Estimated by a model fitted to DFT

We ran surrogate r2SCAN+rVV10 on cubic scandium trialuminide (110) with a face-centered cubic gold(111) overlayer and found that its work of separation is 3.1 J m⁻².
When hexagonal niobium disilicide (10-10) with a cubic TaIr3(100) overlayer is calculated with surrogate r2SCAN+rVV10, the work of separation is 5.4 J m⁻².
We ran surrogate r2SCAN+rVV10 on tetragonal BaHfN2(001) with a fcc copper(100) overlayer (remark: this method failed a lab check: work of separation) and found that its work of separation is 1 J m⁻².
When tetragonal Ga2AsP(100) [zincblende (110)] with an orthorhombic phosphorus pentoxide (100) overlayer is calculated with surrogate r2SCAN+rVV10, the work of separation is 0.2 J m⁻².
We ran surrogate r2SCAN+rVV10 on hafnium(0001)/wurtzite-type beryllium oxide (11−20) (remark: this method failed a lab check: a work of adhesion's change between two substrates) and found that its work of separation is 1.2 J m⁻².
We ran surrogate r2SCAN+rVV10 on Immm RbO(001) on Fm-3m Li2Se(110) and found that its work of separation is 0.2 J m⁻².
When orthorhombic chromium sulfide bromide (001) with an orthorhombic ScAlN2(110) [wurtzite (10-10)] overlayer is calculated with surrogate r2SCAN+rVV10, the work of separation is 0.4 J m⁻².
We ran surrogate r2SCAN+rVV10 on orthorhombic silver copper sulfide (001) with a monoclinic CuAl(10-1) overlayer (remark: this method failed a lab check: work of separation) and found that its work of separation is 2 J m⁻².
We ran surrogate r2SCAN+rVV10 on Fd-3m ScNi2(100) on Fm-3m BaS(100) (remark: this method failed a lab check: work of separation) and found that its work of separation is 1.2 J m⁻².
We ran surrogate r2SCAN+rVV10 on orthorhombic dicalcium silicide (001) with a tetragonal CoPt(100) overlayer (remark: this method failed a lab check: work of separation) and found that its work of separation is 3.2 J m⁻².
We ran surrogate r2SCAN+rVV10 on hexagonal barium nickelate (11-20) with a CsCl-type YbPd(110) overlayer (remark: this method failed a lab check: work of separation) and found that its work of separation is 2.2 J m⁻².
When P63/mmc Nb2GaC(0001) on F-43m AlAs(110) is calculated with surrogate r2SCAN+rVV10 (remark: this method failed a lab check: work of separation), the work of separation is 2.9 J m⁻².
When cubic V3Sb(100) with a 3C-Ag(111) overlayer is calculated with surrogate r2SCAN+rVV10, the work of separation is 2.3 J m⁻².
When I4/mcm Hf2Si(001) on Fm-3m CdF2(111) is calculated with surrogate r2SCAN+rVV10 (remark: this method failed a lab check: work of separation), the work of separation is 2.7 J m⁻².
We ran surrogate r2SCAN+rVV10 on L-Mg2NF(001) with a body-centered cubic molybdenum(100) overlayer (remark: this method failed a lab check: work of separation) and found that its work of separation is 1.8 J m⁻².
When cubic zinc aluminate (100) with a tetragonal SrNb4O6(001) overlayer is calculated with surrogate r2SCAN+rVV10 (remark: this method failed a lab check: work of separation), the work of separation is 2.5 J m⁻².
When scheelite hafnium germanate (001) with a titanium disilicide (010) (Cmcm) overlayer is calculated with surrogate r2SCAN+rVV10 (remark: this method failed a lab check: work of separation), the work of separation is 2.3 J m⁻².
When Fd-3m ScNi2(111) on Cmcm Hf3AlN(001) is calculated with surrogate r2SCAN+rVV10, the work of separation is 3.9 J m⁻².
We ran surrogate r2SCAN+rVV10 on trigonal Ni2In3(01-11) with a tetragonal SrNb4O6(001) overlayer and found that its work of separation is 1.1 J m⁻².
When rhombohedral nickel subsulfide (10-11) with a cubic ScPd3(111) overlayer is calculated with surrogate r2SCAN+rVV10, the work of separation is 2.2 J m⁻².
We ran surrogate r2SCAN+rVV10 on orthorhombic barium carbonate (100) with a tetragonal Zr2Ni(110) overlayer (remark: this method failed a lab check: work of separation) and found that its work of separation is 1.3 J m⁻².
We ran surrogate r2SCAN+rVV10 on Pnma Ni2Si(101) on Cmcm YSi(111) and found that its work of separation is 2.9 J m⁻².
When P6/mmm SrAg5(10-10) on Pnma Co2Si(101) is calculated with surrogate r2SCAN+rVV10, the work of separation is 2.4 J m⁻².
We ran surrogate r2SCAN+rVV10 on hexagonal SrPd5(10-10) with a tetragonal CoPt(101) overlayer and found that its work of separation is 3.2 J m⁻².
When orthorhombic Ca3VN3(001) with a trigonal magnesium bromide (0001) overlayer is calculated with surrogate r2SCAN+rVV10, the work of separation is 0.4 J m⁻².
We ran surrogate r2SCAN+rVV10 on Pm-3m YAg(111) on Fm-3m Au(111) and found that its work of separation is 3.2 J m⁻².
When tetragonal tantalum phosphide (101) with a tetragonal Mo3B2(100) overlayer is calculated with surrogate r2SCAN+rVV10, the work of separation is 4.1 J m⁻².
We ran surrogate r2SCAN+rVV10 on tetragonal Ca3BN3(110) with a trigonal zirconium disulfide (0001) overlayer and found that its work of separation is 0.7 J m⁻².
When cubic praseodymium dihydride (110) with a trigonal nickel ditelluride (0001) overlayer is calculated with surrogate r2SCAN+rVV10, the work of separation is 1.3 J m⁻².
We ran surrogate r2SCAN+rVV10 on hexagonal magnesium(0001) with a cubic Mo3Ga(110) overlayer and found that its work of separation is 2.7 J m⁻².
We ran surrogate r2SCAN+rVV10 on hexagonal Sc5Si3(10-10) with a trigonal platinum diselenide (0001) overlayer and found that its work of separation is 2 J m⁻².
We ran surrogate r2SCAN+rVV10 on trigonal titanium disulfide (0001) with a trigonal neodymium oxyselenide (0001) overlayer and found that its work of separation is 0.6 J m⁻².